Estimated by a model fitted to DFT

ScAl3 (100) [Pm-3m] grown on TiGe2 (111) [Fddd] by ML-r2SCAN+rVV10 → W_sep 2.06 J/m2
Cu (111) [Fm-3m] grown on Y5Ge3 (0001) [P63/mcm] by ML-r2SCAN+rVV10 → W_sep 2.34 J/m2